{"compound": "AuZnSn2", "space_group": "R3m", "system": "(11-20) surface", "method": "ML-r2SCAN", "surface energy σ [J/m2]": 0.6}
{"compound": "Fm-3m Na2Te(111) on C2/m In2Ge2O7(010)", "method": "ML-r2SCAN+rVV10 with HSE06 band edges", "VBO (Na2Te − In2Ge2O7) [eV]": 2.3}
{"compound": "In2Tl2Se7", "space_group": "No. 15", "method": "ML-r2SCAN", "isotope-pure κph at T = 300 K, averaged over directions (BTE, r2SCAN) [W m-1 K-1]": 0.4}
{"compound": "AlBiGeO5", "space_group": "No. 55", "method": "ML-r2SCAN", "remark": "without LO-TO splitting", "highest Γ-point phonon frequency [cm^-1]": 796}